Learned estimates of DFT results for known or invented materials:

the Ba<sub>3</sub>GeS<sub>4</sub>(100) surface (I4/mmm) (from the bulk band edges) was studied in ML-r2SCAN+rVV10, where its IP equals 3.95 eV.
Within ML-DFT-HSE06, the (011) surface of K2Li3AlO4 (Ibam) (from the bulk band edges) is found to have an IP of 4.51 eV.
Within ML-DFT-r2SCAN, Zr39Zn7Bi21As3 (I4/mmm) is found to have a formation energy from the elements of -0.54 eV/atom.
Within ML-r2SCAN+rVV10, SnO<sub>2</sub>(101) [P4<sub>2</sub>/mnm] on top of Mg(0001) [P6<sub>3</sub>/mmc], coincidence cell 2 (remark: this method failed a lab check) is found to have a W<sub>sep</sub> of 3.40 J/m^2.